Estimated by a model fitted to DFT

Task: estimate the estimated r2SCAN+rVV10 result for the Ta5Si3(101)/CuAl2(110) interface.
Answer: separation work 3.5 J/m²

Q: What does estimated r2SCAN+rVV10 give for the BaCu2Se2(001)/SrCaGe(101) interface?
A: The separation work is 1.8 J/m².

Task: estimate the estimated r2SCAN+rVV10 result for Pnnm Zr2Se(110) on P42/nmc ZrO2(100) (remark: this method failed a lab check: work of separation).
Answer: separation work 2.3 J/m²

Task: estimate the estimated r2SCAN+rVV10 result for the CsS(101)/AlSb(110) interface.
Answer: separation work 0.6 J/m²

Q: What does estimated r2SCAN+rVV10 give for the body-centered cubic W(110)/NdPO4(010) interface (remark: this method failed a lab check: work of separation)?
A: The separation work is 1.2 J/m².

Task: estimate the estimated r2SCAN+rVV10 result for the LuMg(100)/TiAl3(101) interface.
Answer: separation work 3 J/m²

Q: What does estimated r2SCAN+rVV10 give for the ZrSi2(021)/Sr2Sn(001) interface (remark: this method failed a lab check: work of separation)?
A: The separation work is 1.5 J/m².

Task: estimate the estimated r2SCAN+rVV10 result for P63/mmc WS2(0001) on P-6m2 GaSe(0001).
Answer: separation work 0.3 J/m²

Task: estimate the estimated r2SCAN+rVV10 result for TiN(110) with an Y(0001) overlayer (remark: this method has passed no lab check, and failed one on pairs that react).
Answer: ideal work of separation (W_sep) 3.7 J/m²

Task: estimate the estimated r2SCAN+rVV10 result for the Pd5B2(100)/ZrC(100) interface.
Answer: separation work 2.5 J/m²

Task: estimate the estimated r2SCAN+rVV10 result for the TaB(010)/Zn(0001) interface.
Answer: separation work 3.6 J/m²

Task: estimate the estimated r2SCAN+rVV10 result for the CuAu(001)/ZnSnAs2(100) interface (remark: this method failed a lab check: work of separation).
Answer: separation work 2.1 J/m²

Task: estimate the estimated r2SCAN+rVV10 result for Sr-terminated SrZrO3(010) with an Au(111) overlayer (remark: this method failed a lab check: a work of adhesion's change between two substrates).
Answer: ideal work of separation (W_sep) 0.9 J/m²

Task: estimate the estimated r2SCAN+rVV10 result for the TiAl(110)/CuInSe2(110) interface (remark: this method failed a lab check: work of separation).
Answer: separation work 1.7 J/m²

Task: estimate the estimated r2SCAN+rVV10 result for the Bi2S3(100)/Sr2Nb2O7(010) interface.
Answer: separation work 0.4 J/m²

Task: estimate the estimated r2SCAN+rVV10 result for I4/m Ti5Te4(110) on P4/mmm CoPt(001).
Answer: separation work 2.4 J/m²

Q: What does estimated r2SCAN+rVV10 give for the CaH2(011)/La2O2S(01-11) interface?
A: The separation work is 0.8 J/m².

Task: estimate the estimated r2SCAN+rVV10 result for the HfIr3(100)/HoHg(110) interface.
Answer: separation work 4 J/m²

Task: estimate the estimated r2SCAN+rVV10 result for the PtCoO2(0001)/NbGa3(101) interface.
Answer: separation work 5.3 J/m²

Task: estimate the estimated r2SCAN+rVV10 result for the Co2MnAl(110)/ScPt(110) interface.
Answer: separation work 3.3 J/m²

Task: estimate the estimated r2SCAN+rVV10 result for polar orthorhombic hafnia-structured ZrO2(110) with a Ni(001) overlayer (remark: this method failed a lab check: a work of adhesion's change between two substrates).
Answer: ideal work of separation (W_sep) 2.1 J/m²

Q: What does estimated r2SCAN+rVV10 give for the MgBr2(0001)/GaBO3(10-11) interface?
A: The separation work is 0.2 J/m².

Task: estimate the estimated r2SCAN+rVV10 result for the TaRu(101)/Na(100) interface.
Answer: separation work 1.4 J/m²

Task: estimate the estimated r2SCAN+rVV10 result for the Co2MnSi(111)/PbI2(0001) [4H polytype] interface (remark: this method failed a lab check: work of separation).
Answer: separation work 1 J/m²

Q: What does estimated r2SCAN+rVV10 give for Fm-3m Ag(100) on Fm-3m ErSb(100)?
A: The separation work is 1.4 J/m².

Task: estimate the estimated r2SCAN+rVV10 result for the Mo2N(101)/Co2Al9(001) interface.
Answer: separation work 4.6 J/m²

Q: What does estimated r2SCAN+rVV10 give for the β-Co(100)/Mo3B2(100) interface?
A: The separation work is 4.7 J/m².

Q: What does estimated r2SCAN+rVV10 give for Pm-3m ScRh3(111) on Pna21 BeSiN2(100) (remark: this method failed a lab check: work of separation)?
A: The separation work is 3.3 J/m².

Task: estimate the estimated r2SCAN+rVV10 result for the TaIr3(110)/ZrRu(100) interface.
Answer: separation work 5.4 J/m²

Q: What does estimated r2SCAN+rVV10 give for TiO2-terminated SrTiO3(001) with a Ca(111) overlayer (remark: this method failed a lab check: a work of adhesion's change between two substrates)?
A: The ideal work of separation (W_sep) is 2.4 J/m².

Q: What does estimated r2SCAN+rVV10 give for the Cs2PtCl6(111)/V2O5(001) interface?
A: The separation work is 0.2 J/m².

Q: What does estimated r2SCAN+rVV10 give for the Pb2ZrTiO6(100) [perovskite (110)]/RbAu(110) interface?
A: The separation work is 0.8 J/m².